Pm-3m Sr3BiN(100) on P63/mmc WSe2(0001) | ML-r²SCAN+rVV10 with HSE06 band edges | barrier height for holes going from Sr3BiN to WSe2: 1.2 eV
neodymium aluminate (10-14) covered by barium zirconate (110) | ML-r²SCAN+rVV10 with HSE06 band edges (remark: 4f levels left out) | barrier height for holes going from BaZrO3 to NdAlO3: -0.1 eV